Formula  Space group  Case  Method  Remark  Result
Cs2TiW2MoO12  C2/m  neutral O vacancy, O-rich growth conditions  ML-HSE06 hybrid DFT  -  formation energy 3.80 eV
BaCuAsSe3  P21/m  -  ML-r2SCAN+rVV10  without LO-TO splitting  maximum zone-center phonon frequency (no LO-TO splitting) 206 1/cm
hafnium mercury lead sulfide (HfHgPbS4)  I222  (001) surface plane  ML-r2SCAN+rVV10  -  valence band maximum below the vacuum level 5.95 eV
Ca4Zr5O15  P-1  -  ML-r2SCAN+U  -  average electron effective mass 4.6 m_e
Y4RuZn  C2/c  -  ML-r2SCAN meta-GGA  -  bare plasma frequency ωpl 1.95 eV
bismuth vanadium oxide (BiVO5)  P21/c  -  ML-r2SCAN+U+rVV10  -  static k value 14.3
InSb on amorphous SiO2  -  -  ML-r2SCAN meta-GGA  a learned potential made the glass; this method failed a lab check  metal gate effective work function 4.02 eV
Zr2Mn21B6PtW3  P-6m2  -  ML-GGA-PBEsol  -  shear elastic modulus 131 GPa
strontium bismuth sulfide (Sr2Bi2S5)  P-3m1  -  ML-r2SCAN, over all directions  -  average electron effective mass 0.37 m_e
Mn-Co-Zn compound MnCoZn4  C2/m  -  ML-r2SCAN meta-GGA  -  ΔHf -0.06 eV per atom
a-In2O3-SnO2-ZrO2-Lu2O3 (molar ratio 25.8:38.4:29.1:6.6)  -  -  ML-r2SCAN meta-GGA  a learned potential made the glass  static relative permittivity 17.0
vanadium germanide (V5Ge4)  P4mm  -  ML-HSE06 hybrid DFT  -  predicted Eg 0.00 eV
Ag(111)–1L-α-In2Se3 (tetrahedral In down) interface  -  -  ML-r2SCAN+rVV10  -  unrelaxed work of adhesion 0.55 J m-2
junction between AlAs1−xSbx (x = 0.0625) and In0.0625Al0.5625Ga0.375Sb, (001) orientation, at the in-plane lattice constant of InAs  -  -  ML-HSE06 + SOC  this method failed a lab check  valence band offset (AlAs0.9375Sb0.0625 relative to In0.0625Al0.5625Ga0.375Sb) -0.59 eV
nickel gold silicide (NiAuSi)  Pnma  (210) surface plane  ML-RPBE  -  RPBE adsorption energy of N 0.49 eV
Pt5Ga2  C2/c  -  ML-r2SCAN meta-GGA  -  predicted Eg 0.00 eV
Ge in Pd at 500 K  -  -  ML-r2SCAN meta-GGA  -  grain-boundary segregation free energy ΔG_seg -0.61 eV
NaNbSe2  P63/mmc  (10-10) surface  ML-r2SCAN meta-GGA  -  surface energy 0.85 J m-2
a-Ta2O5-BaO-TiO2 (molar ratio 53.8:38.5:7.7)  -  -  ML-r2SCAN+rVV10  a learned potential made the glass  energy of formation ΔEf -3.17 eV per atom
RaYZnFeO5  I23  -  ML-r2SCAN+U  -  ΔHf -2.58 eV per atom
(0001)-oriented Ga3B19N16 surface  P-3  -  ML-RPBE  -  RPBE adsorption energy of O 1.24 eV
hafnium zinc phosphide (Hf2ZnP)  P21/m  -  ML-r2SCAN meta-GGA  -  predicted Eg 0.00 eV
barium tungsten oxide (BaW6O12)  R-3  W self-interstitial  ML-HSE06 hybrid DFT  further charges may be stable  donor level (+1/0) above Ev 2.01 eV
a-S47Se40As13  -  -  ML-HSE06 hybrid DFT  a learned potential made the glass  predicted band gap (tail states excluded) 2.54 eV
rubidium thallium mercury selenide (RbTlHg2Se4)  I222  Hg on the Tl site  ML-r2SCAN+rVV10 with HSE06 band edges  further charges may be stable  acceptor level (0/−1) above Ev 0.43 eV
ZrVO3N  P-1  -  ML-r2SCAN meta-GGA  -  ε∞ (r2SCAN) 7.02
Sc-Zr-Rh compound ScZr2Rh  P4mm  (102) surface plane  ML-GGA-PBEsol  -  surface energy 1.69 J m-2
calcium niobium oxide (Ca2Nb2O7)  Cmc21  Ca vacancy hopping, ion charge: 2, path: the easiest  ML-r2SCAN on a learned potential's paths  -  activation energy for migration 1.98 eV
Al3Zn on amorphous HfSiO4  -  -  ML-r2SCAN meta-GGA  a learned potential made the glass  unrelaxed W_sep 1.18 J m-2
strontium gallium hafnium oxide (Sr3Ga2HfO8)  P-3m1  -  ML-r2SCAN meta-GGA  -  r2SCAN-BTE orientationally averaged lattice thermal conductivity at room temperature in the isotopically pure limit 2.25 W m-1 K-1
amorphous SiO2/HfO2 gate stack with 50% Lu–50% Sc oxide dipole layer  -  -  ML-r2SCAN meta-GGA  a learned potential made the glass; this method failed a lab check; the HfO2 is largely crystalline  threshold voltage shift -0.188 V
amorphous Si0.7Ba0.3O1.03N0.44 on 4H-SiC  -  -  ML-r2SCAN with hybrid band edges  a learned potential made the glass; this method failed a lab check  conduction band offset (Si0.7Ba0.3O1.03N0.44 relative to 4H-SiC) 1.72 eV